Estimated by a model fitted to DFT

Task: estimate the estimated r²SCAN+rVV10 result for TaTe4(110)/TaIr3(110).
Answer: work of separation 2.3 J/m²

Q: What does estimated r²SCAN+rVV10 give for Fm-3m ThP(100) on P63/mmc Zn(0001)?
A: The work of separation is 1.37 J/m².

Q: What does estimated r²SCAN+rVV10 give for NiS(02-21)/Hf2Si(001)?
A: The work of separation is 4.24 J/m².

Q: What does estimated r²SCAN+rVV10 give for F-43m Li2AgSb(110) on Pn-3m SiC2N4(110)?
A: The work of separation is 0.79 J/m².

Q: What does estimated r²SCAN+rVV10 give for Mo2C(111)/NbRu(101)?
A: The work of separation is 4.63 J/m².

Task: estimate the estimated r²SCAN+rVV10 result for Na(100)/TaRu(101).
Answer: work of separation 1.42 J/m²

Task: estimate the estimated r²SCAN+rVV10 result for P63/mcm Y5Si3(10-10) on Im-3m Na(100).
Answer: work of separation 0.9 J/m²

Q: What does estimated r²SCAN+rVV10 give for Nb(110)/B-terminated MgB2(10−14) (remark: this method has passed no lab check, and failed one on pairs that react)?
A: The work of separation is 3.12 J/m².

Q: What does estimated r²SCAN+rVV10 give for PtSi(101)/InSe(0001) [P-6m2] (remark: this method failed a lab check: work of separation)?
A: The work of separation is 0.5 J/m².

Q: What does estimated r²SCAN+rVV10 give for ZrB12(100)/MoGe2(101)?
A: The work of separation is 2.6 J/m².

Q: What does estimated r²SCAN+rVV10 give for Pnma IrSi(010) on P63/mmc Nb4AlC3(0001)?
A: The work of separation is 4.83 J/m².

Q: What does estimated r²SCAN+rVV10 give for Ru2Si(010)/Mo3B2(110)?
A: The work of separation is 5.48 J/m².